# ML estimates for real and hypothetical materials (not simulated directly)

Formula	Symmetry	System	Theory	Predicted gap at face [eV]
MgPbO3	Pnma	(1 2 0) facet	ML-r²SCAN	0.6
ZrSnS3	Pnma	(0 0 1) facet	ML-r2SCAN+rVV10	1.1
Si2Mo2P4SeS	P3m1	(0001) facet	ML-r²SCAN	0.8
GaCrSiO5	Pnma	(001) surface	ML-r²SCAN	2.2
Ca2WO5	Pnma	(0 0 1) facet	ML-r²SCAN	3.2
Bi2BeTe4	R-3m	(10-110) surface	ML-r2SCAN+rVV10	0.9
Cs2GeS3	C2/m	(2 0 -1) facet	ML-r2SCAN+rVV10	2.7
SrCuO2(O2)	P-1	(0 0 1) facet	ML-r²SCAN	1.0